Properties predicted by machine learning for real and hypothetical materials (not first-principles results):

AlAs0.375Sb0.625/MgS0.625Te0.375 on InAs0.375P0.625(001) / ML-HSE06 with spin–orbit coupling (remark: this method failed a lab check) / electron barrier from the first layer into the second: 0.03 eV
Al2Ti2Se7 (Fd-3m) / ML-r2SCANh / predicted band gap: 0.42 eV
glassy Se$_{86}$Ge$_9$In$_5$ / ML-r2SCAN+rVV10 (remark: a learned potential made the glass) / density: 4.37 g/cm³
Ag$_2$As$_2$Se$_5$ (C2/m), (101) surface / ML-r2SCAN+rVV10 / surface energy: 0.29 J/m2
nickel(II) oxalate (P2$_1$/c), neutral missing O atom, O-rich / ML-r2SCAN+U / formation energy: 4.63 eV
Fe3Ta on amorphous Al2O3 / ML-DFT (r2SCAN) (remark: a learned potential made the glass; this method failed a lab check) / effective work function: 4.11 eV
KSbO$_3$/AgTaO$_3$ interface, strained to AgNbO$_3$ (001) / an ML model of a dielectric-dependent hybrid with spin–orbit coupling (remark: this method failed a lab check) / electron barrier from the first layer into the second: 2.77 eV
FeCu$_3$Rh$_4$O$_{24}$ (P3) / ML-DFT (r2SCAN) / shear modulus: 31.3 GPa
cubic MgS(100) on a cubic Si(111) substrate, fit 3 / ML-r2SCAN+rVV10 with HSE06 band edges / valence offset (film less substrate): -2.57 eV
orthorhombic WP$_2$(010) deposited on tetragonal KAgO(110) / ML-r2SCAN+rVV10 (remark: this method failed a lab check) / work of separation: 0.46 J/m²
Sc$_3$NiPt (P2$_1$/m), (101) surface / ML-DFT (r2SCAN) / surface energy: 1.40 J/m2
P$_{24}$H$_{18}$Cl$_2$N$_2$PdS$_2$ (P$\bar{1}$) / ML-r2SCAN+rVV10 / electron effective mass: 4.5 m_e
glassy WO$_3$-K$_2$O (molar ratio 79.5:20.5) / ML-r2SCAN with HSE06's shift (remark: a learned potential made the glass; this method failed a lab check) / predicted Tauc gap: 4.33 eV
C2S (I$\bar{4}$2m) / ML-r2SCAN and HSE06 / electronic permittivity: 2.58
Al$_2$O$_3$–crystalline TaTi interface / ML-DFT (r2SCAN) (remark: a learned potential made the glass) / unrelaxed work of separation: 3.86 J/m²
Bi$_{31}$TcAs$_{16}$TeS$_{31}$ (Pm) / ML-DFT (r2SCAN) / electronic permittivity by r2SCAN: 14.9
glassy SiO$_2$-ZnO (molar ratio 66:34) / ML-DFT (r2SCAN) (remark: a learned potential made the glass) / static dielectric constant: 5.87
cubic Li$_2$S(111) on a rhombohedral Sb$_2$Te$_3$(0001) substrate / ML-r2SCAN+rVV10 with HSE06 band edges / valence offset (film less substrate): -0.63 eV
glassy Zr$_{0.57}$Si$_{0.43}$O$_{1.15}$N$_{0.57}$ / ML-r2SCAN+rVV10 (remark: a learned potential made the glass) / Young's modulus: 132 GPa
orthorhombic LaGaO$_3$(001) on a cubic Ge(110) substrate / ML-r2SCAN+rVV10 with HSE06 band edges / valence offset (film less substrate): -4.17 eV
Ag$_2$SnTe$_2$S (Cmc2$_1$) / ML-DFT (r2SCAN) / formation energy: -0.17 eV/atom
3C-Ag(111) on a cubic CsAu(110) substrate / ML-r2SCAN+rVV10 with HSE06 band edges (remark: this method failed a lab check) / electron barrier: 0.06 eV
Zr$_3$IO (Cmcm), (130) surface / ML-DFT (r2SCAN) / work function: 3.33 eV
glassy NbO$_{2.18}$N$_{0.22}$ / ML-r2SCAN+rVV10 (remark: a learned potential made the glass) / formation energy: -2.71 eV/atom
Sc$_2$AuGe (P2$_1$/m), (111) surface / ML-DFT (r2SCAN) / work function: 3.99 eV
glassy Si$_{0.49}$C$_{0.33}$H$_{0.18}$ (2.550 g/cc) / ML-r2SCAN+rVV10 (remark: a learned potential made the glass) / Young's modulus: 195 GPa
TlInSi$_2$Ge$_{12}$ (C222$_1$) / ML-DFT (r2SCAN) / shear modulus: 47.5 GPa
K3MnO4 (Pmn21), (110) surface / ML-DFT (r2SCAN) / ionization potential: 2.92 eV
I-42d ZnSnP2(100) on Pnnm OsP2(101) / ML-r2SCAN+rVV10 with HSE06 band edges / valence offset (film less substrate): -0.03 eV
RaGa(InO3)F2 (P-62c), (0001) surface / ML-DFT (r2SCAN) / ionization potential: 5.59 eV
SiSc$_3$O$_5$ (Cmcm) / ML-DFT (r2SCAN) / predicted band gap: 0.00 eV
NbCrCo2 (Fm-3m), (210) surface / ML-DFT (r2SCAN) / work function: 4.05 eV